Predictions of a model fitted to DFT (not simulated directly):

With ML-HSE06, we obtain for Nd2SO4 in I222, orthorhombic (remark: 4f levels left out) a predicted band gap of 3.88 eV.